Estimated by a model fitted to DFT

- 2H-moly disulfide, yttrium substituting for molybdenum neighboring a hydrogen interstitial (Y_Mo–H_i): ML-estimated HSE binding energy (positive if they attract) (Y_Mo(-2) + H_i(+1) → Y_Mo–H_i(-1)) 1.26 eV
- cubic yttrium sesquioxide, zinc substituting for yttrium neighboring an yttrium-site vacancy (Zn_Y–V_Y): ML-predicted HSE binding energy (positive if they attract) (Zn_Y(-1) + v_Y(-1) → Zn_Y–v_Y(-2)) 0.77 eV
- hafnon (hafnium(IV) silicate), carbon substituting for silicon neighboring tungsten substituting for hafnium (C_Si–W_Hf): ML-predicted HSE (remark: shallow levels aren't counted) transition level below conduction band (-2/-3) 1.1 eV
- α-quartz silicon(IV) oxide, arsenic substituting for oxygen neighboring a lithium interstitial (As_O–Li_i): ML-HSE binding energy (positive if they attract) (As_O(+2) + Li_i(+1) → As_O–Li_i(+3)) -0.99 eV
- m-hafnium(IV) oxide, lithium substituting for hafnium neighboring a nitrogen interstitial (Li_Hf–N_i): estimated HSE (remark: shallow levels aren't counted) transition level above valence band (-4/-6) 4.31 eV
- diamond cubic Si [Fd-3m], interstitial H next to interstitial Na: surrogate HSE (remark: shallow levels aren't counted) transition level above valence band (+2/0) 0.14 eV
- 4H-carborundum, lutetium substituting for silicon neighboring phosphorus substituting for silicon (Lu_Si–P_Si): ML-estimated HSE binding energy (positive if they attract) (Lu_Si(0) + P_Si(+1) → Lu_Si–P_Si(+1)) 0.28 eV
- rutile titanium(IV) oxide [P42/mnm], chlorine interstitial neighboring a fluorine interstitial (Cl_i–F_i): surrogate HSE binding energy (positive if they attract) (between neutral defects) 1.71 eV
- bixbyite In2O3 [Ia-3], Fe on In's site next to Mo on In's site: ML-HSE binding energy (positive if they attract) (Fe_In(0) + Mo_In(+1) → Fe_In–Mo_In(+1)) 0.68 eV
- monoclinic ZrO2 [P21/c], Li on Zr's site next to interstitial Cu: estimated HSE binding energy (positive if they attract) (between neutral defects) 6.56 eV
- aluminium arsenide (AlAs), nitrogen substituting for arsenic neighboring sodium substituting for aluminum (N_As–Na_Al): ML-HSE binding energy (positive if they attract) (N_As(0) + Na_Al(-2) → N_As–Na_Al(-2)) 0.9 eV
- gallium monoarsenide (GaAs), tantalum diffusing interstitially, q=+1: estimated r²SCAN migration barrier 1.5 eV
- gallium mononitride (GaN), beryllium interstitial neighboring a sodium interstitial (Be_i–Na_i): ML-predicted HSE binding energy (positive if they attract) (Fermi level at mid-gap) -0.75 eV
- beta-Ga2O3 [C2/m], In on Ga's site next to interstitial Mn: ML-HSE binding energy (positive if they attract) (In_Ga(0) + Mn_i(+3) → In_Ga–Mn_i(+3)) -0.09 eV
- 2H-tungsten(IV) selenide, arsenic substituting for selenium neighboring rhenium substituting for tungsten (As_Se–Re_W): ML-predicted HSE binding energy (positive if they attract) (Fermi level at the valence band's top) 0.36 eV
- alpha-Al2O3 [R-3c], Hf on Al's site next to Re on Al's site: ML-predicted HSE binding energy (positive if they attract) (Hf_Al(+1) + Re_Al(+1) → Hf_Al–Re_Al(+2)) -0.17 eV
- MgO [Fm-3m], interstitial H next to interstitial K: surrogate HSE (remark: shallow levels aren't counted) transition level above valence band (+2/0) 4.36 eV
- cubic diamond (carbon), substitutional zinc neighboring a hydrogen interstitial (Zn_C–H_i): surrogate HSE (remark: shallow levels aren't counted) transition level below conduction band (+1/0) 4.59 eV
- zinc-blende boron nitride, fluorine substituting for nitrogen neighboring fluorine substituting for nitrogen (F_N–F_N): ML-predicted HSE (remark: shallow levels aren't counted) transition level above valence band (+1/0) 3.68 eV
- zinc monoxide (ZnO), lanthanum substituting for zinc neighboring a zinc-site vacancy (La_Zn–V_Zn): estimated HSE binding energy (positive if they attract) (Fermi level at the valence band's top) 0.53 eV
- beta-trisilicon tetranitride [P63/m], silver substituting for silicon neighboring gallium substituting for silicon (Ag_Si–Ga_Si): surrogate HSE binding energy (positive if they attract) (Ag_Si(0) + Ga_Si(-1) → Ag_Si–Ga_Si(-1)) 0.2 eV
- hafnium zirconate (HfZrO4) [Pc], yttrium substituting for zirconium neighboring a potassium interstitial (Y_Zr–K_i), long-range-ordered alloy: ML-predicted HSE (remark: shallow levels aren't counted) transition level above valence band (0/-2) 5.41 eV
- aluminium nitride (AlN), indium substituting for aluminum neighboring silicon substituting for aluminum (In_Al–Si_Al): surrogate HSE (remark: shallow levels aren't counted) transition level above valence band (+1/-1) 5.34 eV
- germanium (Ge), substitutional bismuth neighboring a nitrogen interstitial (Bi_Ge–N_i): ML-predicted HSE (remark: shallow levels aren't counted) transition level above valence band (+1/0) 0.15 eV